Surrogate-model predictions

Calculations on L12 ThRh3(100) on a hexagonal Nb2GaC(0001) substrate with estimated r2SCAN+rVV10 yield a separation work of 5.6 J m⁻². Calculations on hexagonal Pt2Si3(0001) on a matlockite-type NdOCl(001) substrate with estimated r2SCAN+rVV10 (remark: this method failed a lab check: work of separation) yield a separation work of 0.5 J m⁻². With estimated r2SCAN+rVV10, we obtain for P-6m2 LiPd(0001) on Cmcm Y3Ge4(001) a separation work of 2.6 J m⁻². With estimated r2SCAN+rVV10, we obtain for hexagonal WN(10-10) on a cubic ZrO2(110) substrate (remark: this method failed a lab check: work of separation) a separation work of 0.8 J m⁻². Calculations on cubic LaSn3(100) on a tetragonal CoPt(101) substrate with estimated r2SCAN+rVV10 yield a separation work of 2.8 J m⁻². Calculations on B2 PrCd(111) on a hexagonal NbSi2(10-11) substrate with estimated r2SCAN+rVV10 yield a separation work of 2.7 J m⁻². Calculations on cubic MgPd(110) on a hexagonal TiB2(0001) substrate with estimated r2SCAN+rVV10 yield a separation work of 3.7 J m⁻². With estimated r2SCAN+rVV10, we obtain for trigonal Pr2O2S(01-11) on a rhombohedral ScAlCO(01-12) substrate a separation work of 0.8 J m⁻². Calculations on tetragonal Ta2Se(001) on a monoclinic NbTe2(10-1) substrate with estimated r2SCAN+rVV10 yield a separation work of 0.3 J m⁻². With estimated r2SCAN+rVV10, we obtain for Sb(0001) on ZrO2(001) (baddeleyite structure) (remark: this method failed a lab check: a work of adhesion's change between two substrates) an ideal work of separation (W_sep) of 0.4 J m⁻². Calculations on tetragonal WSi2(001) on a cubic SnTe(110) substrate with estimated r2SCAN+rVV10 (remark: this method failed a lab check: work of separation) yield a separation work of 1.3 J m⁻². Calculations on Pm-3m LaPd3(100) on Pnnm NiSb2(010) with estimated r2SCAN+rVV10 yield a separation work of 2.5 J m⁻².